tetragonal LaIr$_2$Si (I4$_1$/amd) by ML-r2SCAN → transverse sound velocity 2.32 km s⁻¹
triclinic Sr$_3$Ca$_2$Hf$_4$RuBr$_2$O$_{20}$ (P$\bar{1}$) by ML-r2SCAN → transverse sound velocity 3.01 km s⁻¹
Y3Zr21Ag2Pd14 (I4/mmm) by ML-r2SCAN → transverse sound velocity 2.25 km s⁻¹
cubic CaIrPdSn (P$\bar{4}$3m) by ML-r2SCAN → transverse sound velocity 1.52 km s⁻¹
wurtz-stannite Ag$_2$CdGeS$_4$ by ML-r2SCAN → transverse sound velocity 1.80 km s⁻¹
HfSeS (P3m1) by ML-r²SCAN+rVV10 → transverse sound velocity 1.96 km s⁻¹
monoclinic AsSeTe (P2$_1$) by ML-r²SCAN+rVV10 → transverse sound velocity 1.188 km s⁻¹
orthorhombic KV$_2$S$_3$ (Cmcm) by ML-r2SCAN → transverse sound velocity 2.66 km s⁻¹